Q: What does ML-r²SCAN+rVV10 give for a film of Hf(0001) on GeF₂(100) (remark: this method failed a lab check)?
A: The separation work is 3.16 J m-2.